tetragonal ZnMn₅Ir₄ (space group P4/mmm)
functional: ML-r2SCAN
rms Fermi velocity: 3.56 ×10⁵ m/s

tetragonal Sn₂AuCa₃ (space group P4/mmm)
functional: ML-r2SCAN
rms Fermi velocity: 8.9 ×10⁵ m/s

tetragonal Sc₇ZrHf₁₄Y₇P₂₉ (space group I4̄m2)
functional: ML-r2SCAN
rms Fermi velocity: 6.55 ×10⁵ m/s

TaZrB4 (space group Immm)
functional: ML-r2SCAN
rms Fermi velocity: 9.4 ×10⁵ m/s

monoclinic Al₇Sc₄Ba₃ (space group C2/m)
functional: ML-r2SCAN
rms Fermi velocity: 2.75 ×10⁵ m/s

orthorhombic CaO₂Ag₅ (space group Pbam)
functional: ML-r2SCAN
rms Fermi velocity: 6.52 ×10⁵ m/s

tetragonal InNi₂MgTe (space group P4/mmm)
functional: ML-r2SCAN
rms Fermi velocity: 5.69 ×10⁵ m/s

trigonal Ga₁₅Zn₂₁Y₂La (space group P3̄m1)
functional: ML-r2SCAN
rms Fermi velocity: 7.34 ×10⁵ m/s